Output of a DFT surrogate for known or invented materials (not calculations):

Formula, Space group, System, Functional, γ_surf [J m⁻²]
Cu5Pb2Sn4(10-13) surface, "P-3m1, No. 164", -, ML-r2SCAN+rVV10, 0.74
Sc3V2Pd3, P63/mcm, (10-10) surface, ML-r2SCAN meta-GGA, 1.54
In2GaAl3(11-20) surface, "R-3m, No. 166", -, ML-r2SCAN meta-GGA, 0.59
La2Mg4NiRh(1 0 0) surface, "P42/mcm, No. 132", -, ML-r2SCAN meta-GGA, 0.95
Ca4Mg6In5Cu5S20, C2/m, (20-1) surface, ML-r2SCAN meta-GGA, 0.55
Sr2Pt6AlB(01-12) surface, "R-3m, No. 166", -, ML-r2SCAN meta-GGA, 1.24
Dy3Pa2Ti4, C2/m, (201) surface, ML-r2SCAN meta-GGA, 1.32
EuSc3O5(1 3 0) surface, "Cmcm, No. 63", -, ML-r2SCAN meta-GGA, 1.12
Zr7ReB16(11-20) surface, "P6/mmm, No. 191", -, ML-r2SCAN meta-GGA, 3.00
SrAl2C2(01-11) surface, "P-3m1, No. 164", -, ML-r2SCAN meta-GGA, 0.97
tin(II) tetrachloroaluminate(1 1 -1) surface, "C2/c, No. 15", -, ML-r2SCAN+rVV10, 0.12
Ba3V2O7(0 0 1) surface, "P21/m, No. 11", -, ML-r2SCAN meta-GGA, 0.52
CrVO4(OH), "Pnma, No. 62", (0 0 1) face, ML-r2SCAN+U+rVV10, 0.54
Mg2InPN4(0 1 0) surface, "Pmn21, No. 31", -, ML-r2SCAN meta-GGA, 1.45
Sn2Te3(0 2 -1) surface, "P-1, No. 2", -, ML-r2SCAN+rVV10, 0.25
Zn2AuInO4(11-20) surface, "P-6m2, No. 187", -, ML-r2SCAN meta-GGA, 1.08
MnFe2Pt9(1 1 3) surface, "P4/mmm, No. 123", -, ML-r2SCAN meta-GGA, 1.96
Dy2NiPd6(1 1 0) surface, "Cmmm, No. 65", -, ML-r2SCAN meta-GGA, 1.62
PbHf2O2(1 0 3) surface, "I4/mmm, No. 139", -, ML-DFT (PBEsol), 1.05
CoMn2B(1 1 1) surface, "Pnma, No. 62", -, ML-r2SCAN meta-GGA, 2.48
K2Mg8Ta3Sb3O24, Cmcm, (010) surface, ML-r2SCAN meta-GGA, 0.50
CsAcTiS4(1 0 0) surface, "P21/m, No. 11", -, ML-r2SCAN+rVV10, 0.29
Hf3Mn8Mo4As6, R3m, (10-14) surface, ML-r2SCAN meta-GGA, 1.62
Cs8Ag16PtTa7Te32(1 1 0) surface, "P1, No. 1", -, ML-r2SCAN+rVV10, 0.24
Sr2PdC6H3(11-20) surface, "P-3c1, No. 165", -, ML-r2SCAN+rVV10, 0.85
LiCaP, F-43m, (100) surface, ML-r2SCAN meta-GGA, 0.80
Mg2ZrSn(1 1 1) surface, "P4/mmm, No. 123", -, ML-r2SCAN+rVV10, 1.22
rubidium metatitanate(2 0 1) surface, "Cmcm, No. 63", -, ML-r2SCAN meta-GGA, 0.49
GaMo3Te3(10-10) surface, "P63/m, No. 176", -, ML-r2SCAN+rVV10, 0.23
Sm4GeO8(21-30) surface, "P63mc, No. 186", -, ML-r2SCAN meta-GGA, 1.16
Mo3Ga(2 1 1) surface, "Pm-3n, No. 223", -, ML-r2SCAN meta-GGA, 2.90
ordered LaI1.5Cl1.5(10-11) surface, "P-6, No. 174", -, ML-r2SCAN+rVV10, 0.31